Surrogate-model predictions

SiC(110) [F4̄3m] with a Ti₃AlC(110) overlayer | estimated r²SCAN+rVV10 (remark: this method failed a lab check: work of separation) | work of separation: 4.9 J/m²
MoSi₂(110) with a Mo₃Si(111) overlayer | estimated r²SCAN+rVV10 | work of separation: 4.1 J/m²
V₃Sn(100) with a Nb(100) overlayer | estimated r²SCAN+rVV10 | work of separation: 4.1 J/m²
RbDyO₂(101̄4) with a RbCaF₃(110) overlayer | estimated r²SCAN+rVV10 | work of separation: 0.7 J/m²
Nb₅N₆(0001) with a VIr₃(111) overlayer | estimated r²SCAN+rVV10 | work of separation: 3.1 J/m²
Pnnm PtGe2(110) on P63/mcm Zr5Al3C(0001) | estimated r²SCAN+rVV10 | work of separation: 3.3 J/m²
WN(0001) with a Th(100) overlayer | estimated r²SCAN+rVV10 | work of separation: 5.2 J/m²
ferroelectric orthorhombic HfO₂(100) with a Nb₃Ge(100) overlayer | estimated r²SCAN+rVV10 (remark: this method failed a lab check: work of separation) | work of separation: 2.5 J/m²